These calculated values have been blurred a little, so none is exact

low quartz (SiO2), nitrogen–zirconium complex (N_{O}–Zr_{Si})
functional: approximate HSE06 hybrid DFT
pair binding energy (> 0 is attractive) for N_{O}′ + Zr_{Si}× -> (N_{O}–Zr_{Si})′: 0.04 eV